Surrogate-model predictions

{"formula": "BaZrN2 (001) (P4/nmm)/Sr2PdO3 (001) (Immm)", "xc": "estimated r²SCAN+rVV10", "work of separation [J/m²]": 1.11}
{"formula": "BaO (100) (Fm-3m)/Bi2Al4O9 (001) (Pbam)", "xc": "estimated r²SCAN+rVV10", "work of separation [J/m²]": 0.83}
{"formula": "I41/amd YSi2(001) on P4/mbm Hf3Ge2(111)", "xc": "estimated r²SCAN+rVV10", "work of separation [J/m²]": 2.97}
{"formula": "P42/mnm Ti2N(111) on P-6m2 ZrTe(10-10)", "xc": "estimated r²SCAN+rVV10", "work of separation [J/m²]": 1.75}
{"formula": "IrGe4 (0001) (P3121)/HfO2 (111) (Fm-3m)", "xc": "estimated r²SCAN+rVV10", "remark": "this method failed a lab check: work of separation", "work of separation [J/m²]": 0.93}
{"formula": "MoB (001) (I41/amd)/YZn (100) (Pm-3m)", "xc": "estimated r²SCAN+rVV10", "work of separation [J/m²]": 3.46}
{"formula": "ZrRu (110) (Pm-3m)/Th2N2Te (103) (I4/mmm)", "xc": "estimated r²SCAN+rVV10", "remark": "this method failed a lab check: work of separation", "work of separation [J/m²]": 2.14}
{"formula": "TiSi2 (021) (Cmcm)/Hf (10-11) (P63/mmc)", "xc": "estimated r²SCAN+rVV10", "work of separation [J/m²]": 4.2}
{"formula": "LaZn (110) (Pm-3m)/Ag3Sn (100) (Pmmn)", "xc": "estimated r²SCAN+rVV10", "work of separation [J/m²]": 1.87}
{"formula": "Fd-3m CoAl2O4(111) on P42/mnm SnO2(101)", "xc": "estimated r²SCAN+rVV10", "work of separation [J/m²]": 2.14}
{"formula": "YSe (100) (Fm-3m)/AlGaN2 (010) (Pmc21) [wurtzite (10-10)]", "xc": "estimated r²SCAN+rVV10", "remark": "this method failed a lab check: work of separation", "work of separation [J/m²]": 1.47}
{"formula": "Na (110) (Im-3m)/Mo2C (111) (Pbcn)", "xc": "estimated r²SCAN+rVV10", "work of separation [J/m²]": 1.47}
{"formula": "Fd-3m YRh2(100) on I4/mmm WSi2(001)", "xc": "estimated r²SCAN+rVV10", "work of separation [J/m²]": 4.08}
{"formula": "P6/mmm NbB2(11-20) on P63/mmc NiSb(0001)", "xc": "estimated r²SCAN+rVV10", "work of separation [J/m²]": 3.8}
{"formula": "Co2FeAl (100) (Fm-3m)/NdZn (100) (Pm-3m)", "xc": "estimated r²SCAN+rVV10", "work of separation [J/m²]": 3.46}
{"formula": "TmAu (110) (Pm-3m)/PdHg (101) (P4/mmm)", "xc": "estimated r²SCAN+rVV10", "work of separation [J/m²]": 2.46}
{"formula": "B-terminated MgB2 (10−14)–Al (111) interface", "xc": "estimated r²SCAN+rVV10", "remark": "this method has passed no lab check, and failed one on pairs that react", "work of separation [J/m²]": 1.66}
{"formula": "ZrSiO4 (100)–AgMg (110) interface", "xc": "estimated r²SCAN+rVV10", "remark": "this method failed a lab check: a work of adhesion's change between two substrates", "work of separation [J/m²]": 0.86}
{"formula": "Fd-3m Bi2Ru2O7(111) on I4/mmm NbPd3(101)", "xc": "estimated r²SCAN+rVV10", "work of separation [J/m²]": 4.24}
{"formula": "Pm-3m NdCd(110) on Pm-3m RuAl(110)", "xc": "estimated r²SCAN+rVV10", "work of separation [J/m²]": 3.21}
{"formula": "NbAs (001) (I41md)/TaAs (101) (I41md)", "xc": "estimated r²SCAN+rVV10", "work of separation [J/m²]": 3.78}
{"formula": "Cmcm YGe3(001) on Fm-3m Cs2GeF6(111)", "xc": "estimated r²SCAN+rVV10", "remark": "this method failed a lab check: work of separation", "work of separation [J/m²]": 0.44}
{"formula": "CuAl2 (110) (I4/mcm)/Ag (111) (Fm-3m)", "xc": "estimated r²SCAN+rVV10", "work of separation [J/m²]": 2.28}
{"formula": "InGaAs2 (100) (P-4m2) [zincblende (110)]/In4Se3 (010) (Pnnm)", "xc": "estimated r²SCAN+rVV10", "work of separation [J/m²]": 0.48}
{"formula": "La2O2S (01-11) (P-3m1)/SrTiN2 (001) (P4/nmm)", "xc": "estimated r²SCAN+rVV10", "work of separation [J/m²]": 0.96}
{"formula": "Ni(111) on KMgF3(110) (cubic perovskite structure)", "xc": "estimated r²SCAN+rVV10", "remark": "this method failed a lab check: a work of adhesion's change between two substrates", "work of separation [J/m²]": 0.57}
{"formula": "RuAl (110) (Pm-3m)/SrBiO3 (010) (P21/c)", "xc": "estimated r²SCAN+rVV10", "remark": "this method failed a lab check: work of separation", "work of separation [J/m²]": 2.95}
{"formula": "CoAl(110) on Ni2Si(100) (Co2Si structure)", "xc": "estimated r²SCAN+rVV10", "remark": "this method has passed no lab check, and failed one on pairs that react", "work of separation [J/m²]": 3.78}
{"formula": "FeRh (100) (Pm-3m)/CoGe (110) (C2/m)", "xc": "estimated r²SCAN+rVV10", "work of separation [J/m²]": 4.43}
{"formula": "I4/mmm In(110) on P6/mmm ThNi2(10-10)", "xc": "estimated r²SCAN+rVV10", "work of separation [J/m²]": 3.19}
{"formula": "Pd (111) (Fm-3m)/WC (10-10) (P-6m2)", "xc": "estimated r²SCAN+rVV10", "work of separation [J/m²]": 4.35}
{"formula": "Cmce CoGe2(111) on Fd-3m Ge(110)", "xc": "estimated r²SCAN+rVV10", "remark": "this method failed a lab check: work of separation", "work of separation [J/m²]": 1.71}